Rough figures, taken from calculations and perturbed at random

formula, case, functional, Fermi-level-dependent binding energy at the conduction band's bottom [eV]
monoclinic HfO2, C on O's site next to Ta on Hf's site, approximate HSE06, -0.12